Approximate values from a learned model for materials that may not exist:

Calculations on Li6Zn3N4 (#164) with ML-r2SCAN yield a hole eff. mass of 1.09 m_0.
With ML-HSE06+SOC, we obtain for the junction between Ga0.5625In0.4375As and Al0.625Ga0.375As0.6875Sb0.3125, (001) orientation, at the in-plane lattice constant of GaSb (remark: this method failed a lab check) a ΔEv (In0.4375Ga0.5625As relative to Al0.625Ga0.375As0.6875Sb0.3125) of 0.02 eV.